# Estimates from a network trained on simulations for known or invented materials (not simulated directly)

Calculations on a Hg2CdS2Se(010) slab [#44] with ML-r²SCAN+rVV10 yield an ionization energy of 5.84 eV.